Machine-learning estimates, not calculations

[ML-predicted r2SCAN+rVV10] Al3Sc(111) on Li3PO4(110) (lithiophosphate structure) (remark: this method failed a lab check: a work of adhesion's change between two substrates): ideal work of separation (W_sep) = 0.6 J/m2
[ML-predicted r2SCAN+rVV10] TmIn3(110) on top of Ag(111): separation work = 1.8 J/m2
[ML-predicted r2SCAN+rVV10] tetragonal YSi2(101) on top of Na(110): separation work = 1.1 J/m2
[ML-predicted r2SCAN+rVV10] Ti(0001) on S-ended Ti2SC(0001) (211 MAX structure) (remark: this method has passed no lab check, and failed one on pairs that react): ideal work of separation (W_sep) = 3.8 J/m2
[ML-predicted r2SCAN+rVV10] La(111) on TiSi(210) (FeB structure) (remark: this method has passed no lab check, and failed one on pairs that react): ideal work of separation (W_sep) = 2.3 J/m2
[ML-predicted r2SCAN+rVV10] Cu(111) on top of NbGa3(101): separation work = 3 J/m2
[ML-predicted r2SCAN+rVV10] TiSi2(111) [Fddd] on top of Y2BiO2(103): separation work = 1.1 J/m2
[ML-predicted r2SCAN+rVV10] TiSi2(010) [Cmcm] on top of PtS(101) (remark: this method failed a lab check: work of separation): separation work = 2.7 J/m2